Estimated by a model fitted to DFT

[ML-estimated r²SCAN+rVV10] barium(110) deposited on zinc gallate (001) (spinel type) (remark: this method failed a lab check: a work of adhesion's change between two substrates): work of separation = 1.7 J/m^2
[ML-estimated r²SCAN+rVV10] film of vanadium nitride (100) on arsenic telluride (100) (remark: this method failed a lab check: work of separation): work of separation = 0.5 J/m^2
[ML-estimated r²SCAN+rVV10] Fm-3m PrN(100) on Fd-3m MgSc2S4(100): work of separation = 0.9 J/m^2
[ML-estimated r²SCAN+rVV10] film of Nb4O5(201) on lanthanum dihydride (111): work of separation = 2 J/m^2